Crystal  Symmetry  Functional  Mean linear thermal expansion at 300 K by r2SCAN [10⁻⁶/K]
Rb3In4Bi3S12  Cmm2  ML-r2SCAN, quasi-harmonic to first order  16.0